Estimated by a model fitted to DFT

Q: What does ML-r2SCAN+rVV10 give for Sb(0001) on ZrO2(001) (baddeleyite structure) (remark: this method failed a lab check: a work of adhesion's change between two substrates)?
A: The work of separation (WoS) is 0.44 J m-2.

Q: What does ML-r2SCAN+rVV10 give for C2/m Sr2Ru3O10(100) on I4/mmm Bi2O2Se(112) (remark: this method failed a lab check: work of separation)?
A: The work of interfacial separation is 1.16 J m-2.

Task: estimate the ML-r2SCAN+rVV10 result for SrBi2Ta2O9 (110) [Cmc21] grown on GdNbO4 (010) [C2/c].
Answer: work of interfacial separation 0.9 J m-2

Task: estimate the ML-r2SCAN+rVV10 result for TiRu (111) [Pm-3m] grown on CeO2 (111) [Fm-3m] (remark: this method failed a lab check: work of separation).
Answer: work of interfacial separation 2.51 J m-2

Task: estimate the ML-r2SCAN+rVV10 result for I41/amd TiO2(101) on R-3m Sb2Te2Se(0001).
Answer: work of interfacial separation 0.26 J m-2

Q: What does ML-r2SCAN+rVV10 give for Ba2BiSbO6 (10-11) [R-3] grown on RbTmO2 (0001) [R-3m]?
A: The work of interfacial separation is 0.78 J m-2.

Q: What does ML-r2SCAN+rVV10 give for GeTe (100) [Fm-3m] grown on Te (10-10) [P3121]?
A: The work of interfacial separation is 0.33 J m-2.

Q: What does ML-r2SCAN+rVV10 give for anatase-structured TiO2 (001) covered by Be (0001) (remark: this method failed a lab check: a work of adhesion's change between two substrates)?
A: The work of separation (WoS) is 1.31 J m-2.

Task: estimate the ML-r2SCAN+rVV10 result for Fd-3m YIr2(111) on Pbcn W2C(010).
Answer: work of interfacial separation 4.42 J m-2

Q: What does ML-r2SCAN+rVV10 give for BaNbO3 (111) [Pm-3m] grown on WS2 (0001) [P63/mmc] (remark: this method failed a lab check: work of separation)?
A: The work of interfacial separation is 1.41 J m-2.

Task: estimate the ML-r2SCAN+rVV10 result for Sr2Ta2O7 (010) [Cmcm] grown on LaInO3 (001) [Pnma].
Answer: work of interfacial separation 1.33 J m-2

Q: What does ML-r2SCAN+rVV10 give for Ir (110) [Fm-3m] grown on K3P (10-10) [P63/mmc] (remark: this method failed a lab check: work of separation)?
A: The work of interfacial separation is 1.77 J m-2.

Task: estimate the ML-r2SCAN+rVV10 result for Cmcm BaPd(111) on I4/m Ti5Te4(100).
Answer: work of interfacial separation 0.88 J m-2

Task: estimate the ML-r2SCAN+rVV10 result for YZn (110) [Pm-3m] grown on Ta5N6 (10-10) [P63/mcm].
Answer: work of interfacial separation 3.64 J m-2

Task: estimate the ML-r2SCAN+rVV10 result for Pnma BaBr2(100) on I4/mmm Ca4P2O(001).
Answer: work of interfacial separation 0.33 J m-2

Q: What does ML-r2SCAN+rVV10 give for Y2Si2O7 (110) [C2/m] grown on MgS (100) [Fm-3m]?
A: The work of interfacial separation is 0.8 J m-2.

Q: What does ML-r2SCAN+rVV10 give for NdGa2 (0001) [P6/mmm] grown on MgS (100) [Fm-3m] (remark: this method failed a lab check: work of separation)?
A: The work of interfacial separation is 1.1 J m-2.

Task: estimate the ML-r2SCAN+rVV10 result for RuAl (111) [Pm-3m] grown on PaN (100) [Fm-3m].
Answer: work of interfacial separation 4.7 J m-2

Task: estimate the ML-r2SCAN+rVV10 result for YH2 (111) [Fm-3m] grown on Nb3Sn (111) [Pm-3n].
Answer: work of interfacial separation 2.2 J m-2

Q: What does ML-r2SCAN+rVV10 give for Fm-3m Ag(111) on Fm-3m Xe(100) (remark: this method failed a lab check: work of separation)?
A: The work of interfacial separation is 0.22 J m-2.

Q: What does ML-r2SCAN+rVV10 give for F-43m NiMnSb(100) on P4/nmm TaMoN(001)?
A: The work of interfacial separation is 2.14 J m-2.

Task: estimate the ML-r2SCAN+rVV10 result for YSi (111) [Cmcm] grown on RbLaSe2 (10-14) [R-3m] (remark: this method failed a lab check: work of separation).
Answer: work of interfacial separation 0.89 J m-2

Q: What does ML-r2SCAN+rVV10 give for HfRu (100) [Pm-3m] grown on Ca3AsN (100) [Pnma] (remark: this method failed a lab check: work of separation)?
A: The work of interfacial separation is 1.78 J m-2.

Task: estimate the ML-r2SCAN+rVV10 result for InTe (111) [Fm-3m] grown on SrCN2 (01-12) [R-3m] (remark: this method failed a lab check: work of separation).
Answer: work of interfacial separation 0.34 J m-2